Bi (0001)/1L-MoTe2 junction by ML-r2SCAN+rVV10 with HSE06 band edges (remark: this method failed a lab check) => electron barrier 0.30 eV
IrTe2/1L-WSSe (S side down) junction by ML-r2SCAN+rVV10 with HSE06 band edges (remark: this method failed a lab check) => electron barrier 0.85 eV
monolayer WSe2 on ZrC(100) by ML-r2SCAN+rVV10 with HSE06 band edges (remark: this method failed a lab check) => electron barrier 0.49 eV
monolayer SnS on As(01-12) by ML-r2SCAN+rVV10 with HSE06 band edges (remark: this method failed a lab check) => electron barrier 1.25 eV
As (01-12)/1L-phosphorene junction by ML-r2SCAN+rVV10 with HSE06 band edges (remark: this method failed a lab check) => electron barrier 0.61 eV
TiS2/1L-MoSe2 junction by ML-r2SCAN+rVV10 with HSE06 band edges (remark: this method failed a lab check) => electron barrier 1.73 eV
monolayer MoSi2N4 on Al(100) by ML-r2SCAN+rVV10 with HSE06 band edges (remark: this method failed a lab check) => electron barrier 0.65 eV
NbN (100)/1L-h-BN junction by ML-r2SCAN+rVV10 with HSE06 band edges (remark: this method failed a lab check) => electron barrier 1.30 eV